Estimated by a model fitted to DFT

compound, theory, remark, work of separation [J/m²]
Pm-3m TiRu(111) on Pm-3m SrTiO3(110), estimated r2SCAN+rVV10, this method failed a lab check: work of separation, 2.26
zirconium(10-10)/CuMnAs(100), estimated r2SCAN+rVV10, -, 3.14